Machine-learning estimates, not calculations

crystal & theory & remark & work of separation [J m⁻²] \\
\hline
CoSi2(111)/RbTbSe2(0001) & ML-predicted r²SCAN+rVV10 & this method failed a lab check: work of separation & 0.4 \\